# Neural-network predictions for materials that may not exist (not first-principles results)

Calculations on nitrogen diffusion via vacancies in HfZr₁₄V₅N₂₁ (hafnium zirconium vanadium nitride) in P-1 (path: the easiest) with ML-r2SCAN on a learned potential's paths yield a migration barrier of 2.72 eV.

Calculations on tin diffusion via vacancies in Ca₂SnON₂ in P-3m1 (ion charge: 2, path: the easiest) with ML-r2SCAN on a learned potential's paths yield a migration barrier of 2.28 eV.

Calculations on migration of the sodium interstitial in NaInO₂ (sodium indium oxide) in R-3m (ion charge: 1, path: the easiest) with ML-r2SCAN on a learned potential's paths yield a migration barrier of 0.33 eV.

Calculations on silver diffusion via vacancies in AgInSe₂ (silver indium selenide) in I-42d (ion charge: 1, path: the easiest) with ML-HSE06 on a learned potential's paths yield a migration barrier of 0.58 eV.

With ML-r2SCAN on a learned potential's paths, we obtain for manganese diffusion via vacancies in Mn₂B (manganese boride) in I4/mcm (path: the easiest) a migration barrier of 1.72 eV.

Calculations on migration of the sulfur interstitial in MnZnS₂ (manganese zinc sulfide) in R3m (path: the easiest) with ML-r2SCAN+rVV10 on a learned potential's paths yield a migration barrier of 0.49 eV.

Calculations on migration of the sulfur interstitial in rock-salt DyS (path: the easiest) with ML-r2SCAN on a learned potential's paths yield a migration barrier of 0.54 eV.

With ML-r2SCAN on a learned potential's paths, we obtain for chromium diffusion via vacancies in intermetallic Cr₃Ga in Pm-3n (path: the easiest) a migration barrier of 0.98 eV.